Learned estimates of DFT results for possibly hypothetical materials:

| formula | symmetry | system | theory | remark | result |
|---|---|---|---|---|---|
| W(110) [Im$\bar{3}$m] on BaHfN$_2$(001) [P4/nmm] | - | - | ML-r2SCAN+rVV10 with HSE06 band edges | this method failed a lab check | electron injection barrier 1.72 eV |
| CZGeSe | No. 114 | point defect Ge$_{\mathrm{Zn}}$, at the defect's most favorable μ limit | ML-r2SCAN with HSE06 band edges | further charges may be stable | energy of defect formation with the Fermi level at the gap centre 0.89 eV |
| Ir(001) on HfSiO$_4$(101) (zircon type) | - | - | ML-r2SCAN+rVV10 with HSE06 band edges | - | electron injection barrier 3.95 eV |
| non-crystalline GaS$_3$ | - | - | ML-r2SCAN+rVV10 | a learned potential made the glass | E$_{form}$ -0.32 eV atom⁻¹ |
| WMo$_2$C$_3$ | No. 147 | - | ML-r²SCAN | without LO-TO splitting | top zone-centre optical mode 709 cm-1 |
| MgEr/Si(111) interface | - | - | ML-r²SCAN | - | interfacial energy -0.52 J/m2 |
| monolayer SnS on Rh(110) | - | - | ML-r2SCAN+rVV10 | - | unrelaxed work of adhesion 3.75 J/m2 |
| IrMgSb | Pnma | (001) surface | ML-PBEsol | - | workfunction 3.95 eV |